Estimates from a network trained on simulations for possibly hypothetical materials

At the ML model of a learned potential level, amorphous Ge25Si16S59 shows a density of 2.50 g/cm³.